Learned estimates of DFT results:

Calculations on Ni2Sm3B2N3 in I4/mmm, No. 139 with ML-r2SCAN yield a resistivity times mean free path of 16.4 ×10⁻¹⁶ Ω m².
With ML-r2SCAN, we obtain for Al4ZnCoO in I4mm, No. 107 a resistivity times mean free path of 20.4 ×10⁻¹⁶ Ω m².
With ML-r2SCAN, we obtain for Ca8Fe3Sb8 in C2/m, No. 12 a resistivity times mean free path of 157 ×10⁻¹⁶ Ω m².
Calculations on La4Pd2N in Pm, No. 6 with ML-r2SCAN yield a resistivity times mean free path of 35.6 ×10⁻¹⁶ Ω m².